Surrogate-model predictions

{"compound": "cubic chromium nitride (100) grown on P-AuBr(001)", "method": "surrogate r2SCAN+rVV10", "work of separation [J/m²]": 0.48}
{"compound": "silver(111)/niobium nitride (110) interface", "method": "surrogate r2SCAN+rVV10", "remark": "this method has passed no lab check, and failed one on pairs that react", "work of separation [J/m²]": 2.39}
{"compound": "P42/mnm TaO2(100) on R-3 CaPdF6(01-12)", "method": "surrogate r2SCAN+rVV10", "remark": "this method failed a lab check: work of separation", "work of separation [J/m²]": 3.53}
{"compound": "tetragonal Hf3Te2(001) grown on B1 magnesium oxide (100)", "method": "surrogate r2SCAN+rVV10", "remark": "this method failed a lab check: work of separation", "work of separation [J/m²]": 0.37}